compound & space group & method & result \\
\hline
ZnRbScF6 & P-31c, No. 163 & ML-r2SCAN & bandgap pressure coefficient α_P 40 meV/GPa \\
LaAuTeS & Pbcm, No. 57 & ML-r2SCAN+rVV10 & estimated direct gap E_g,dir with spin-orbit coupling included 0.8 eV \\